Rough figures, taken from calculations and perturbed at random.

What does approximate PBE0 give for the metastable transition level ε(-2/-1) measured from the VBM of the ($\mathrm{C_{O}}$ + $\mathrm{Zr_{Hf}}$) complex in ferroelectric orthorhombic hafnium(IV) oxide? 2.93 eV.
We consider O as an interstitial at the interface of Ge on Si(111) (1.95×10¹⁴ per cm²), for which the approximate r2SCAN relative energy of an interstitial in bulk silicon (main interface site as zero) is about -0.02 eV.
The binding energy for $\mathrm{Al_{Si}}^{0}$ + $\mathrm{Al_{Si}}^{0}$ ⇌ ($\mathrm{Al_{Si}}$–$\mathrm{Al_{Si}}$)$^{0}$ (positive if bound) for Al on Si's site next to Al on Si's site in HfSiO4 (I41/amd), according to approximate PBE0, is about 1.0 eV.
If approximate HSE06 is used for C on O's site next to W on In's site in bixbyite In2O3 (Ia-3) (remark: a level of C_O–W_In may be missing), the resulting metastable transition level ε(+2/+3) measured down from the CBM is about 0.40 eV.
The approximate r2SCAN+rVV10 ideal work of separation (W$_{sep}$) for a film of CrB$_{4}$(001) on V$_{2}$AlC(0001) is about 4.84 J/m².
As for B-doped Ir at 650 K, the most negative segregation energy with approximate r2SCAN comes out at about -1.7 eV.
Question: For Au on Si's site next to interstitial Mn in diamond cubic Si (Fd-3m), what is the binding energy for $\mathrm{Au_{Si}}^{-1}$ + $\mathrm{Mn_{i}}^{+1}$ ⇌ ($\mathrm{Au_{Si}}$–$\mathrm{Mn_{i}}$)$^{0}$ (positive if bound) in approximate r2SCAN? Answer: 1.1 eV.
As for ScRh$_{3}$(110)/Dy$_{2}$O$_{3}$(110) (remark: this method failed a lab check: a barrier's change between two metals on one substrate; 4f levels left out), the E$_{F}$ − E$_{v}$ at the interface with approximate r2SCAN+rVV10 with HSE06 band edges comes out at about 4.5 eV.
The short answer is that the approximate r2SCAN with HSE06 band edges E$_{F}$ − E$_{v}$ at the interface for crystalline Ta$_{3}$ZrN$_{4}$/HfO$_{2}$ (remark: a learned potential made the glass; doubtful) is 3.44 eV.
The VBO (first layer − the second layer) for the In$_{0.0625}$Al$_{0.6875}$Ga$_{0.25}$N–Ga$_{0.6875}$Al$_{0.3125}$N heterointerface on a (0001) GaN substrate (remark: this method failed a lab check: barrier for holes), according to approximate HSE06 with spin–orbit coupling, is -0.02 eV.
The entry for the 2D heterostructure arsenene/Sb$_{2}$Te$_{3}$ (remark: this method failed a lab check: barrier for holes) records the approximate r2SCAN+rVV10 with HSE06 band edges VBO (bottom layer − the top layer) as about 0.6 eV.
Approximate r2SCAN+rVV10 with HSE06 band edges VBO (bottom layer − the top layer) for the 2D heterostructure CdCl$_{2}$/SnSe$_{2}$ (remark: this method failed a lab check: barrier for holes): about 2.6 eV.
System: the ($\mathrm{C_{N}}$ + $\mathrm{C_{N}}$) complex in hexagonal boron nitride; functional: approximate r2SCAN; binding energy for $\mathrm{C_{N}}^{0}$ + $\mathrm{C_{N}}^{0}$ ⇌ ($\mathrm{C_{N}}$–$\mathrm{C_{N}}$)$^{0}$ (positive if bound): about -0.1 eV.
For Ti3Pd5 on Si(111) (remark: this method failed its lab check), the approximate r2SCAN with HSE06 band edges E$_{F}$ − E$_{v}$ at the interface is about 0.5 eV.
Method: approximate HSE06; property: transition level ε(0/+2) measured down from the CBM; structure: S on P's site next to a vacancy of P in zinc-blende GaP (F-43m) (remark: the host may rearrange around S_P–v_P(0); S_P–v_P can rearrange into a lower defect); value: about 1.5 eV.
The approximate r2SCAN prediction for the segregation energy from bulk Si$_{0.5}$Ge$_{0.5}$ of an interstitial H atom at the Si$_{0.5}$Ge$_{0.5}$-on-Si(111) interface (impurity sheet density 0.65×10¹⁴ cm⁻²) (remark: the alloy is an ordered stand-in) is 0.03 eV.
